Machine-learning estimates, not calculations

## NdZn(110)/TiB(001) junction
estimated r2SCAN+rVV10 results
work of interfacial separation: 3.2 J m⁻²